ML estimates (not first-principles results)

Within ML-r2SCAN meta-GGA, ZnFe$_{2}$Mg$_{3}$ (space group P4/mmm) is found to have a luminous transmittance T$_{lum}$ for a 10 nm thin film of 23.2 %. Within ML-r2SCAN meta-GGA, AuLiSe$_{3}$ (space group Pnma) is found to have a cell volume per atom of 23.8 Å3/atom. Within ML-r2SCAN+rVV10 shifted to the HSE06 gap, C10H8FNO4 (space group P-1) is found to have an ideal solar cell efficiency for a 0.5 μm thick absorber with direct absorption only of 1.2 %. Within ML-r2SCAN meta-GGA, Ni3InSn5 (space group R-3) is found to have a DOS at the Fermi level of 0.383 per eV per atom. the Cd(0001)/YAlO$_{3}$(010) interface was studied in ML-r2SCAN+rVV10 (remark: this method failed a lab check), where its W$_{ad}$ (capped at 2γ_metal) equals 0.97 J/m2. Sn$_{2}$NiFeTa$_{2}$ (space group I-42d) (at 300 K) was studied in ML-r2SCAN meta-GGA, where its lattice contribution to the thermal conductivity equals 15.9 W/m·K. A Mn$_\text{Fe}$ center in iron ditelluride (space group Pnnm) was studied in ML-r2SCAN, against HSE06's band edges, where its min(E$_{T}$ − E$_{V}$, E$_{C}$ − E$_{T}$) for the deepest defect level equals 0.389 eV. Within ML-r2SCAN+U, PbMn3O7 (space group C2/m) is found to have an elastic tensor component C$_{12}$ of 62 GPa.